All results below come from a machine-learned surrogate that estimates what the named method would give; none is a calculation or measurement. Some random noise has been added.

Note that the ML-predicted DFT-HSE06 pair binding energy for neutral defects (> 0 is attractive) for the Li_{Cu}–Zr_{i} center in Cu2O (Pn-3m, No. 224) is about 0.4 eV.
This section concerns interstitial carbon at the interface of Si(001) with an overlayer of YPd3 (remark: an idealized interface), whose segregation energy in ML-predicted DFT-r2SCAN is -2.3 eV.
For an interstitial iron atom at the buried interface of NbN (rock salt)-covered Ge(110) (remark: an idealized interface), the ML-predicted DFT-r2SCAN interfacial segregation energy is -3.1 eV.
Using ML-predicted DFT-HSE06, we find that the capture energy (drop in energy on adding one neutral interstitial to the neutral cluster) for an interstitial scandium atom bound to a monovacancy with two Ga substituted in its first shell in diamond cubic Si (Fd-3m) is 2.49 eV.
Note that the ML-predicted DFT-r2SCAN work of separation (relaxed, with the impurity staying on whichever surface gives the lower energy) for the Ag(111)/MoO2(-101) junction incorporating 12.0 atoms of fluorine per square nanometre (remark: not checked against measurements) is about 1.1 J/m^2.
In the ML-predicted DFT-r2SCAN description of the Cd(0001)-on-Ti2N(110) interface carrying fluorine impurities at 2.4e14 cm⁻² (remark: not checked against measurements), the relaxed separation energy per unit area is 1.2 J/m^2.
The table lists the ML-predicted DFT-r2SCAN segregation energy (energy change on moving the dopant from inside the semiconductor to its most stable interface site) for interstitial nitrogen at an interface site in the Mo3Si/Si(110) stack (remark: an idealized interface) as about -1.5 eV.
The interfacial segregation energy that ML-predicted DFT-r2SCAN assigns to phosphorus at a site normally held by Si at the boundary between SiGe(001) and a film of ScTaO4 (remark: an idealized interface; a learned potential made the glass) is -1.0 eV.
The table lists the ML-predicted DFT-HSE06 complex binding energy (neutral pair from neutral constituents, positive if bound) for the Au-C pair (Au_Si–C_i) in Si as 0.97 eV.
We report the ML-predicted DFT-HSE06 binding energy (positive if they attract) (between neutral defects) for the (Bi(As)–Sc(Al)) defect complex in aluminum arsenide AlAs as -0.2 eV.
